compound	space group	case	theory	result
Sn6ON2	Pnnm	(112) surface plane	ML-r2SCAN meta-GGA	surface formation energy 0.4 J m-2
Zr11Co4	Fm-3m	Zr migration by the interstitial mechanism, path: the easiest	ML-r2SCAN on a learned potential's paths	migration energy ΔEm 0.7 eV